Surrogate-model predictions

With ML-predicted HSE06, we obtain for the 1NN complex of the Na interstitial with the W_Sn substitutional defect in rutile SnO2 (remark: shallow levels aren't counted) a ε(+2/+1) measured down from the conduction band edge of 0.53 eV.